Estimated by a model fitted to DFT

Interstitial Cl next to interstitial O in α-Al2O3 was studied in surrogate HSE06 (remark: shallow levels aren't counted), where its location of ε(0/-1) above the valence band edge equals 3.91 eV.
Substitutional Br on the O site adjacent to Sn occupying one Hf site in baddeleyite-type HfO2 was studied in ML-estimated HSE06 (remark: shallow levels aren't counted), where its +1/-1 ionization level above the VBM equals 4.23 eV.
One La atom in place of a host Hf atom as a nearest neighbour of Ba on the Zr sublattice in HfZrO4 (Pc) (an ordered alloy) was studied in surrogate HSE06 (remark: shallow levels aren't counted), where its energy of the +1/0 transition above the valence band top equals 0.66 eV.
Al replacing a Si atom next to a Mn interstitial in 4H-SiC (P63mc) was studied in ML-estimated HSE06 (remark: shallow levels aren't counted), where its +2/+1 level relative to the VBM equals 0.67 eV.
Within ML-estimated HSE06, the nearest-neighbour pair of substitutional Ta on the B site and a single Cl interstitial in bulk hexagonal BN (remark: shallow levels aren't counted) is found to have a +1/0 thermodynamic level (from VBM) of 3.5 eV.
Within estimated HSE06, a Ta_Al substitution next to a N interstitial in wurtzite AlN (remark: shallow levels aren't counted) is found to have a transition level above valence band (-1/-2) of 5.21 eV.
A vacancy of Ga next to interstitial Ni in beta-Ga2O3 was studied in estimated HSE06 (remark: shallow levels aren't counted), where its -1/-2 thermodynamic level (from VBM) equals 4.06 eV.
A single Y atom replacing Zr adjacent to S substituting for O in baddeleyite (ZrO2) was studied in estimated HSE06 (remark: shallow levels aren't counted), where its +7/+5 level relative to the VBM equals 0.24 eV.